Calculated results with some random noise added

At the approximate HSE06 level, the Ca_Hf-H_i complex in monoclinic HfO2 [P21/c] (remark: the host may rearrange around Ca_Hf–H_i(+2); the host may rearrange around Ca_Hf(0)) shows a charge-conserving binding energy for Ca_Hf(0) + H_i(+1) + h⁺ → Ca_Hf–H_i(+2) of 0.62 eV.